Sr7Ge6 (Pnma), (210) surface
functional: ML-r²SCAN
work function φ: 2.65 eV

CuPd(110) on ThO2(111) (fluorite structure)
functional: ML-r²SCAN+rVV10 with HSE06 band edges
electron injection barrier: 2.87 eV

Sn2Mg2As3P (C2), V_As
functional: ML-DD-RSH-CAM
remark: further charges may be stable
(0/-1) acceptor level above the valence band: 1.02 eV

Ru (Fm-3m), dilute Si solute
functional: ML-r²SCAN
dissolution energy from the elemental solute: -0.69 eV